Estimates, from a fitted model

Table. ML-estimated thermal conductivity [W m⁻¹ K⁻¹].
TlAg₅Te₃: 0.20
Ca₄TaGaO₈: 2.1
GaSb0.9Bi0.1: 9
Cs₂W₂S₃O₁₆ (P-42₁m, #113): 1.8
MgSiN₂Lu₀.₀₂O₀.₀₂₉₁Se₀.₀₀₀₉: 16
Cs₀.₈Rb₁.₂ZnCl₃Br: 0.52
Al2ZrO5: 7.1
Cd₂Hg₃Ge₆S₁₁: 1.0
Rb₂MnS₃: 1.1
SmErW₂O₉: 2.3
Ba₃.₉Ca₀.₁As₂.₆: 0.72
LiY₀.₆₉Lu₀.₃₁F₄: 4.3
EuCuW₂O₈: 2.7
TlInO₂: 2.9
Sr₂Ta₆Pd₃Se₈S₁₂: 2.2
GdCdGeAs₃: 1.8
Zr₀.₈Ti₀.₂CoSb: 12
Nb2PdS6: 13
Cu₃AgS₄: 7.6
Ba4Ge3S10: 1.0
RbNa₅Te₃ (P4₂/mnm, #136): 1.5
LiSr₂InTe₄: 0.8
Mg₀.₆Tm₀.₀₀₁Mo₁.₃₉₉O₄: 4.9
Sc₄TlGaTe₈: 0.8